Machine-learning estimates (not simulated directly):

## I4$_1$/a CaWO$_4$ (001)/Pna2$_1$ MgSiN$_2$ (100) stack
ML-r2SCAN+rVV10 with HSE06 band edges results
valence offset (film less substrate): -1.92 eV

## Pnma MoO$_3$ (100)/Pm$\bar{3}$m BaSnO$_3$ (100) stack
ML-r2SCAN+rVV10 with HSE06 band edges results
valence offset (film less substrate): -2.00 eV

## C2/m Sc$_2$Si$_2$O$_7$ (110)/Pnma CuSbS$_2$ (001) stack
ML-r2SCAN+rVV10 with HSE06 band edges results
valence offset (film less substrate): -2.93 eV

## P$\bar{4}$m2 InGaP$_2$ (112) [zincblende (110)]/Fm$\bar{3}$m GeF$_3$ (111) stack
ML-r2SCAN+rVV10 with HSE06 band edges results
valence offset (film less substrate): 2.55 eV